Machine-learning estimates:

When Fe89Co5Si6 metallic glass (at.%) is calculated with ML-DFT-r2SCAN (remark: a learned potential made the glass), the ΔE_f is 0.06 eV/atom.